Surrogate-model predictions

With estimated r²SCAN+rVV10, we obtain for orthorhombic Ca<sub>2</sub>SnO<sub>4</sub>(101) grown on rhombohedral NaTlO<sub>2</sub>(10-14) an interfacial work of separation of 0.87 J/m².